| formula | symmetry | theory | Poisson ratio (ν) |
|---|---|---|---|
| Ba4LaIr3O12 | C2/m | ML-r²SCAN | 0.37 |
| NaNi4As3 | P4/mmm | ML-r²SCAN | 0.35 |